Estimates from a network trained on simulations for possibly hypothetical materials (not calculations).

[ML-r2SCAN] VRh(PO4)2 (C2/m): G = 71 GPa
[ML-r2SCAN+rVV10] O11 S2 Sb2 (0001) surface (No. 155): γ_surf = 0.61 J/m^2
[ML-r2SCAN] Ti (No. 194), dilute solid solution of platinum: heat of solution ΔH_sol from the pure element = -1.80 eV
[ML-r2SCAN] Hf2 Li6 N6 Pu1 (No. 162): G = 105 GPa
[ML-r2SCAN with HSE06's shift] non-crystalline (GeO2)0.639(Al2O3)0.238(B2O3)0.122 (remark: a learned potential made the glass; this method failed a lab check): estimated Tauc gap = 4.81 eV
[ML-r2SCAN+U+rVV10] NH4NiGa2(PO4)3·2H2O (No. 15): G = 36.4 GPa
[ML-r2SCAN on a learned potential's paths] ZrTi7N8 (Fm-3m), N migration by the vacancy mechanism, path: the easiest: diffusion energy barrier = 3.28 eV
[ML-r2SCAN+rVV10] C14H16N2OPd (No. 2): hole effective mass = 10.6 m0
[ML-r2SCAN+U] MnMoSeO6 (P21212): estimated band-gap energy = 2.62 eV
[ML-r2SCAN+U and HSE06] Cr4 Fe1 Mg1 O8 (No. 8): electronic contribution to the dielectric constant = 4.42
[an ML model of a dielectric-dependent hybrid + spin-orbit coupling] interface of KTa0.75Nb0.25O3 with KNbO3, pseudomorphic on GdScO3(001) (remark: this method failed a lab check): CBO (KNbO3 relative to KTa0.75Nb0.25O3) = -0.43 eV
[ML-r2SCAN] V2Fe (I4/mmm): estimated band-gap energy = 0.00 eV
[ML-r2SCAN+rVV10] Ga8 In7 Ru1 Sb16 (No. 121): G = 22.6 GPa
[ML-r2SCAN] amorphous As74Si20Zn6 oxide (remark: a learned potential made the glass): static dielectric constant = 7.32
[ML-r2SCAN+rVV10 with HSE06 band edges] Pb2ZrTiO6(110) [I4mm] [perovskite (100)] grown on MgB7(001) [Imma]: VBO (Pb2ZrTiO6 relative to MgB7) = -1.95 eV
[ML-r2SCAN] Bi1 K1 O2 (No. 4): average lattice thermal conductivity κ_L at 300 K without isotope scattering (Boltzmann transport equation, r2SCAN) = 1.32 W/mK
[ML-r2SCAN] ordered LiGa0.5Al0.5Sn (No. 115): G = 37.5 GPa
[ML-r2SCAN+rVV10 with HSE06 band edges] Cd(0001) on LaInO3(010) (orthorhombic perovskite structure): n-type Schottky barrier = 1.60 eV
[ML-r2SCAN] In2 Mg3 Sb1 Se1 Te4 (10-14) surface (No. 166): γ_surf = 0.27 J/m^2
[ML-r2SCAN] Ag1 P1 S4 Zn2 (No. 121), for T = 300 K: isotopically pure lattice thermal conductivity = 2.13 W/mK
[ML-r2SCAN+rVV10] Bi1 Na1 S2 (No. 12) (remark: without LO-TO splitting): highest-frequency Γ mode without LO–TO splitting = 255 1/cm
[an ML model of a dielectric-dependent hybrid + spin-orbit coupling] interface of LaLuO3 with LaScO3, pseudomorphic on GdScO3(001) (remark: this method failed a lab check): VBO (LaLuO3 relative to LaScO3) = 0.43 eV
[ML-r2SCAN] In1 Rh1 S3 Se6 Sn2 Sr2 (No. 129): hole effective mass = 1.54 m0
[ML-r2SCAN+rVV10 with HSE06 band edges] lead telluride (PbTe) (Fm-3m), Tm substituting for Pb (remark: further charges may be stable; 4f levels left out): trap level E_t − E_v (0/1+) = 1.13 eV
[ML-r2SCAN on a learned potential's paths] YTaO4 (P2/c), Y migration by the vacancy mechanism, charge: 3, path: the easiest: diffusion energy barrier = 2.60 eV
[an ML model of a dielectric-dependent hybrid + spin-orbit coupling] Ba0.5Pb0.5Hf0.75Ti0.25O3/KTa0.25Nb0.75O3 on SrHfO3(001) (remark: this method failed a lab check): VBO (Ba0.5Pb0.5Hf0.75Ti0.25O3 relative to KTa0.25Nb0.75O3) = 0.29 eV
[ML-HSEsol] Ag16 In15 O16 Sc1 Se16 (No. 5): estimated band-gap energy = 0.78 eV
[an ML model of a dielectric-dependent hybrid + spin-orbit coupling] interface of β-Ga2O3 with β-Al0.75In0.5Ga0.75O3, pseudomorphic on β-Al0.5Ga1.5O3(−201) (remark: this method failed a lab check): CBO (β-Al0.75In0.5Ga0.75O3 relative to β-Ga2O3) = 0.15 eV
[ML-r2SCAN] Ga1 Ru3 V2 (001) surface (No. 123): γ_surf = 2.24 J/m^2
[ML-r2SCAN+U+rVV10] F6 Mo1 Rb3 (No. 14): G = 11.3 GPa
[ML-r2SCANh] Fe2 Mo1 O6 (No. 150): static dielectric constant κ = 52.8
[ML-r2SCAN with HSE06 band edges] β-Ga2O3(100) with an ErSb overlayer (remark: this method failed a lab check; 4f levels left out): n-type Schottky barrier = 0.20 eV